Learned estimates of DFT results (not first-principles results).

- TaGa₂O₃ [P2₁/c]: ML-r2SCAN Drude plasma energy ħΩ_p 3.95 eV
- glassy 93SrO–7P₂O₅ (mol%): ML-r²SCAN with HSE06's shift (remark: a learned potential made the glass; this method failed a lab check) predicted Tauc gap energy ET 4.09 eV